These calculated values have been blurred a little, so none is exact

| Compound | System | Functional | Energy lowering upon pairing, Zr_Hf(-1) + Zr_Hf(0) → Zr_Hf–Zr_Hf(-1) [eV] |
|---|---|---|---|
| monoclinic HfO2 | Zr occupying one Hf site in the first coordination shell of Zr on the Hf sublattice | approximate HSE06 | 0.12 |